Estimated by a model fitted to DFT

ML-hybrid DFT (HSE06) gives a nearest-neighbor Mn_Si–v_Si pair in elemental silicon (remark: shallow levels aren't counted) a trap depth Ec − Et (-/2-) of 0.02 eV.